Estimated by a model fitted to DFT

surrogate HSE06 run on polar orthorhombic HfO2 (Pca2_1), Mg–Fe complex (MgHf–FeHf) (remark: shallow levels aren't counted) finished: (2+/1+) defect level above the top of the valence band = 0.49 eV